Q: What does ML-HSE06 with spin–orbit coupling give for the In0.75Ga0.25P0.8125Sb0.1875/In0.9375Ga0.0625As0.1875P0.8125 heterojunction, pseudomorphic on In0.0625Ga0.9375As(001) (remark: this method failed a lab check)?
A: The Ev(In0.75Ga0.25P0.8125Sb0.1875) - Ev(In0.9375Ga0.0625As0.1875P0.8125) is 0.34 eV.

Q: What does ML-r2SCAN give for a neutral missing oxygen atom (v_O) in SrMoO4 (P2_1/c) (O-rich chemical potentials)?
A: The formation energy E_f is 4.91 eV.